# Values estimated by a neural network for materials that may not exist

(NH$_{4}$)$_{4}$Cs$_{4}$NaCd$_{6}$BiF$_{24}$ in P$\bar{1}$, #2; ML-r2SCAN+rVV10; bulk modulus B$_{0}$: 40 GPa
CaCd$_{2}$MgSe$_{4}$ in Pc, #7; ML-r²SCAN; enthalpy of formation: -1.2 eV/atom